# Surrogate-model predictions for possibly hypothetical materials

Calculations on TiNi6Ge (space group P4/mmm) with ML-r²SCAN yield a reflectance (450 nm) of 59.3 %.